Surrogate-model predictions

## monoclinic HfO2, N_O-N_O pair
estimated HSE06 results
binding energy (attraction positive) for N_O(-1) + N_O(+2) → N_O–N_O(+1): 2.34 eV

## zinc-blende SiC, interstitial Cu next to interstitial F
ML-HSE06 results
remark: shallow levels aren't counted
depth of the +2/0 level below the CBM: 1.86 eV

## β-Si3N4, complex of Hf on the Si sublattice and a single Se atom replacing N at nearest-neighbour separation
surrogate HSE06 results
binding energy with pair and constituents neutral: 1.29 eV

## monoclinic ZrO2, interstitial Cr as a nearest neighbour of the Cl interstitial
ML-HSE06 results
remark: shallow levels aren't counted
0/-1 ionization level above the VBM: 4.14 eV